Properties predicted by machine learning for known or invented materials.

Task: estimate the ML-DFT-r2SCAN result for Ba4In3Ge [Pmm2, No. 25].
Answer: Poisson ratio 0.252

Q: What does ML-DFT-r2SCAN give for Mo2P9Pd3 [P-3m1]?
A: The Poisson ratio is 0.277.

Q: What does ML-r²SCAN+U give for Sr2La2Fe4S3O9 [R32]?
A: The Poisson ratio is 0.330.

Q: What does ML-DFT-r2SCAN give for NbPdAu2 [Pmmn]?
A: The Poisson ratio is 0.362.

Q: What does ML-DFT-r2SCAN give for BMgAgIn [F-43m, No. 216]?
A: The Poisson ratio is 0.334.

Task: estimate the ML-DFT-r2SCAN result for Sr4Zn3In [I4/mmm, No. 139].
Answer: Poisson ratio 0.229

Task: estimate the ML-DFT-r2SCAN result for YCrAg2Ge2 [P3m1, No. 156].
Answer: Poisson ratio 0.320

Task: estimate the ML-DFT-r2SCAN result for Zr3CuAl3P2 [P-62m].
Answer: Poisson ratio 0.271